Neural-network predictions for real and hypothetical materials.

[ML-r2SCAN+rVV10] amorphous Ge0.16Se0.84 (remark: a learned potential made the glass): formation energy E_f = -0.05 eV per atom
[ML-r2SCAN+rVV10 with HSE06 band edges] cubic Cs2PbCl6 (110) deposited on monoclinic SrNb2O6 (010): valence-band edge of Cs2PbCl6 above that of SrNb2O6 = -0.79 eV